These calculated values have been blurred a little, so none is exact

With approximate HSE06, we obtain for a nearest-neighbor pair of substitutional Ta on the Hf sublattice and a Sr_Hf substitution in Hf0.5Zr0.5O2 in hafnia's polar orthorhombic form, with Hf and Zr in alternate (001) planes (remark: some electrons of Sr_Hf–Ta_Hf(-5) may be the host's own; Sr_Hf–Ta_Hf(-5) may not be converged; some electrons of Ta_Hf(-3) may be the host's own) a binding energy of the complex formed via Sr_Hf(-2) + Ta_Hf(-3) → Sr_Hf–Ta_Hf(-5) of -0.48 eV. Calculations on the 1NN complex of the F-on-O substitution with a vacancy left by a missing Sc atom in cubic Sc2O3 with approximate HSE06 (remark: the host may rearrange around F_O–v_Sc(+2); the host may rearrange around v_Sc(+2); a lower state of v_Sc(+2) may be missing) yield a binding energy (Fermi level at the host's own trapped hole's level) of -0.24 eV. With approximate r2SCAN, we obtain for Ta interstitial in charge state +3 in β-Ga2O3 (remark: In r2SCAN a form with the displaced host atom further from the guest, or the host further rearranged, lies up to 0.5 eV below the lowest compact form) a long-range migration barrier (along [0 0 1]) of 0.92 eV. With approximate HSE06, we obtain for La on Al's site next to interstitial Cu in α-Al2O3 (remark: La_Al–Cu_i(+4) may not be converged) a transition level above valence band (+4/+3) of -0.16 eV. With approximate HSE06, we obtain for a complex of Al in place of one Ga atom and a Mn atom occupying a Ga site in wurtzite GaN (P63mc) a binding energy (positive if they attract) (Al_Ga(0) + Mn_Ga(0) → Al_Ga–Mn_Ga(0)) of -0.16 eV. Calculations on Pt on Si's site next to Sn on Si's site in diamond cubic Si (Fd-3m) with approximate HSE06 yield a pair binding energy (Pt_Si(+1) + Sn_Si(0) → Pt_Si–Sn_Si(+1)) of 0.3 eV. With approximate HSE06, we obtain for substitutional F on the O site and one La atom in place of a host Zr atom side by side in monoclinic ZrO2 (P21/c) (remark: the host may rearrange around F_O–La_Zr(+2)) a transition level above valence band (+2/+1) of 0.48 eV. Calculations on the Si_Hf-Y_Hf complex in polar orthorhombic HfO2 with approximate HSE06 yield a binding energy with pair and constituents neutral of 0.41 eV. With approximate r2SCAN, we obtain for Mn migration by the interstitial mechanism in SiC (F-43m) (3C, charge +1) (remark: At the highest saddle the closed shell isn't the lowest electronic state; If the spin changes on the way, to 4 unpaired electrons, the barrier in r2SCAN could be as low as 2.45 eV; If the spin changes on the way, to 4 unpaired electrons, the barrier in HSE06 could be as low as 2.24 eV; If the spin changes on the way, to 2 unpaired electrons, the barrier in r2SCAN in the smaller cell could be as low as 3.25 eV) an energy barrier for diffusion (excluding formation) (in all three dimensions) of 3.39 eV. With approximate HSE06, we obtain for Ge_In–V_In pair carrying total charge -2 in bixbyite In2O3 a migration barrier (in all three dimensions) of 1.96 eV. Calculations on Hf on Si's site next to S on O's site in α-quartz SiO2 (P3221) with approximate HSE06 yield a neutral binding energy of 0.04 eV. With approximate HSE06, we obtain for Li on Zn's site in wurtzite ZnO (remark: a level of Li_Zn(0) may be missing; Li_Zn probably holds its hole too weakly here) a E(0/-1) − E_VBM of -0.07 eV. With approximate HSE06, we obtain for the first-neighbour pair formed by Zn at a site normally held by In and the P monovacancy in cubic InP (F-43m) an energy lowering upon pairing, Zn_In(-1) + v_P(+1) → Zn_In–v_P(0) of 0.37 eV. With approximate HSE06, we obtain for one H atom in an interstitial position adjacent to the Mg-on-Ti substitution in anatase TiO2 (I41/amd) (remark: the host may rearrange around Mg_Ti–H_i(+2); the host may rearrange around Mg_Ti–H_i(+1)) a +2/+1 transition level relative to the CBM (downward) of 2.8 eV. Calculations on mobile interstitial Ni [0] in SiGe, ordered as zinc blende (the real alloy is random) with approximate r2SCAN yield an activation energy for migration (in all three dimensions) of 0.46 eV. With approximate HSE06, we obtain for migration of interstitial aluminum in BN (F-43m) (zinc-blende, charge +1) (remark: At the highest saddle the closed shell isn't the lowest electronic state) a migration barrier (in all three dimensions) of 4.14 eV. Calculations on a complex of the Ga vacancy and the Te_P substitutional defect at nearest-neighbour separation in zinc-blende GaP with approximate HSE06 (remark: v_Ga can rearrange into a lower defect) yield a binding energy for all-neutral constituents of 2.89 eV. Calculations on the F_O-Si_Ge complex in α-quartz GeO2 with approximate HSE06 yield a fixed-charge binding energy (q = +1) of 0.06 eV. With approximate HSE06, we obtain for a vacancy of Ga next to a vacancy of O in InGaZnO4 (P2/m) (an ordered alloy) (remark: v_Ga can rearrange into a lower defect) a binding energy (positive if they attract) (v_Ga(-3) + v_O(+2) → v_Ga–v_O(-1)) of 2.83 eV. Calculations on Ar_int in charge state 0 in ZrSiO4 (I41/amd) (zircon-type) with approximate r2SCAN (remark: In r2SCAN a form with the displaced host atom further from the guest, or the host further rearranged, lies up to 0.2 eV below the lowest compact form) yield a kinetic barrier to long-range diffusion (along [0 0 1]) of 0.04 eV. With approximate HSE06, we obtain for B on the Si sublattice paired with C occupying one Si site at nearest-neighbour distance in β-Si3N4 a location of ε(0/-1) above the valence band edge of 1.5 eV. Calculations on Sn in interstitial configuration [+4] in La2O3 (hexagonal) with approximate HSE06 yield a hopping barrier for long-range diffusion (within the (0 0 1) plane) of 1.3 eV. With approximate r2SCAN, we obtain for diffusing Ti interstitials in charge state +2 in BeO (wurtzite, unpaired electrons: 2) an activation energy for migration (within the (0 0 1) plane) of 1.38 eV. Calculations on Ta-site Pd with an adjacent Ta vacancy in TaN (WC-type) with approximate r2SCAN yield a long-range migration barrier (within the (0 0 1) plane) of 2.82 eV. Calculations on O on S's site next to a vacancy of S in bulk 2H-MoS2 with approximate HSE06 yield a transition level above valence band (0/-1) of 1.38 eV. Calculations on As replacing a Ga atom next to C in place of one As atom in zinc-blende GaAs with approximate HSE06 yield a binding energy (attraction positive) for As_Ga(+2) + C_As(-1) → As_Ga–C_As(+1) of 0.54 eV. Calculations on the +2 state of Zr atom at an interstitial site in SnO (P4/nmm) (tetragonal) with approximate r2SCAN (remark: In r2SCAN a form with the displaced host atom further from the guest, or the host further rearranged, lies up to 0.6 eV below the lowest compact form; The lowest form's or the saddle's largest moves, in the smaller cell and then in HSE06, add up to over 0.8 Å, so HSE06's value is less sure) yield a rate-limiting migration barrier (within the (0 0 1) plane) of 1.85 eV. Calculations on B on Si's site next to a vacancy of O in hafnon, HfSiO4 with approximate HSE06 yield a E(+2/+1) − E_VBM of 0.35 eV. Calculations on Ti on Al moving with a neighbouring V_Al in the -2 charge state in AlAs (zinc-blende) with approximate r2SCAN yield a migration barrier (in all three dimensions) of 1.88 eV. Calculations on substitutional Y on the Al sublattice paired with Zn substituting for Al in wurtzite AlN with approximate HSE06 yield a ε(0/-1) − E_V of 0.76 eV.